A fitted model's guesses for materials that may not exist:

P2Pt3Y (101) (Cc) by ML-DFT-r2SCAN => E_surf 1.06 J m-2
La4N5Y (101) (C2/m) by ML-DFT-r2SCAN => E_surf 0.71 J m-2